Estimates for ideal, clean interfaces

When Fm-3m La(111) on Cmcm ZrGe2(001) is calculated with estimated r2SCAN+rVV10, the separation work is 2.48 J m⁻².
We ran estimated r2SCAN+rVV10 on cubic FeNi3(100) on top of ferroelectric orthorhombic HfO2(100) (remark: this method failed a lab check: work of separation) and found that its separation work is 2.31 J m⁻².
We ran estimated r2SCAN+rVV10 on Fm-3m Mg2Si(110) on P-43m Cu3NbSe4(110) and found that its separation work is 0.94 J m⁻².
We ran estimated r2SCAN+rVV10 on F-43m BAs(111)A on R-3m SmSI(0001) and found that its separation work is 0.24 J m⁻².
When C15 HfMo2(110) on top of monoclinic Cu2GeS3(010) is calculated with estimated r2SCAN+rVV10 (remark: this method failed a lab check: work of separation), the separation work is 3.63 J m⁻².
We ran estimated r2SCAN+rVV10 on hexagonal Mg(10-10) on top of C15 YPt2(111) and found that its separation work is 3.01 J m⁻².
We ran estimated r2SCAN+rVV10 on hexagonal Hf(10-10) on top of zinc-blende ZnTe(100) (remark: this method failed a lab check: work of separation) and found that its separation work is 1.97 J m⁻².
When fcc Pd(111) on top of HfO2(010) [Pbca] is calculated with estimated r2SCAN+rVV10 (remark: this method failed a lab check: work of separation), the separation work is 1.55 J m⁻².
We ran estimated r2SCAN+rVV10 on pyrite-type PdAs2(100) on top of tetragonal ZnSnAs2(100) (remark: this method failed a lab check: work of separation) and found that its separation work is 1.21 J m⁻².
We ran estimated r2SCAN+rVV10 on cubic HfRu(100) on top of pyrite-type CuS2(110) and found that its separation work is 5.12 J m⁻².
We ran estimated r2SCAN+rVV10 on fcc Al(100) on top of tetragonal BiOF(001) (remark: this method failed a lab check: work of separation) and found that its separation work is 0.63 J m⁻².
When quartz-type GeO2(0001) covered by La(001) is calculated with estimated r2SCAN+rVV10 (remark: this method failed a lab check: a work of adhesion's change between two substrates), the ideal work of separation (W_sep) is 2.23 J m⁻².
We ran estimated r2SCAN+rVV10 on WC-type MoP(10-11) on top of orthorhombic BaAg2(011) and found that its separation work is 1.73 J m⁻².
We ran estimated r2SCAN+rVV10 on cubic TmAu(100) on top of orthorhombic ScAlO3(100) (remark: this method failed a lab check: work of separation) and found that its separation work is 2.01 J m⁻².
When half-Heusler ZrCoBi(110) on top of orthorhombic GeSe(100) is calculated with estimated r2SCAN+rVV10, the separation work is 1.15 J m⁻².
We ran estimated r2SCAN+rVV10 on rock-salt LiI(111) on top of orthorhombic Y3TaO7(110) and found that its separation work is 0.96 J m⁻².